# Neural-network predictions for real and hypothetical materials

Compound  Space group  Case  Theory  Result
ordered Ta₀.₇₅Nb₀.₂₅W  Pmmm, orthorhombic  -  ML-DFT (r2SCAN)  ν 0.363
TiHo₂S₄  C2/m, monoclinic  -  ML-r2SCAN shifted to the HSE06 gap  photon energy at which the direct absorption coefficient reaches 1 μm⁻¹ 1.18 eV
MgK₆S₄  P6₃mc, hexagonal  -  ML-r2SCAN+rVV10 and r2SCAN  I_IR of the strongest band 622 km/mol
CoRb₂S₂  Ibam, orthorhombic  at 300 K  ML-r2SCAN+rVV10  Λ_median of heat-carrying phonons 15.4 nm
Zn₃V₃Rh₂  Pmmm, orthorhombic  -  ML-DFT (r2SCAN)  Im ε_inter at ħω = 2 eV 28.5
WRa₃N₄  Pmn2₁, orthorhombic  -  ML-r2SCAN with spin–orbit coupling  CB spin splitting 0.0 meV
Zn₄Ca₂GeP₁₁  I4/mmm, tetragonal  -  ML-DFT (r2SCAN)  estimated E_g^dir 0.66 eV
Ga₄Mg₃GeO₉  C222₁, orthorhombic  -  ML-DFT (r2SCAN)  hydrostatic piezoelectric strain coefficient (magnitude) 0.16 pC/N